Surrogate-model predictions

- GaN, Zr substituting Ga and migrating via a Ga vacancy, q = -2, wurtzite: ML-predicted HSE06 activation energy for migration 2.46 eV
- TiO2, +2 state of diffusing Co interstitials, anatase: estimated r2SCAN diffusion barrier 0.74 eV
- CaF2 (Fm-3m), vacancy-mediated Cl diffusion, fluorite-type, on F's site, paired with a vacancy of F, charge +1: ML-r2SCAN rate-limiting migration barrier 1.76 eV
- AlN (P63mc), Ni interstitial, q = +1, wurtzite: ML-r2SCAN rate-limiting migration barrier 1.06 eV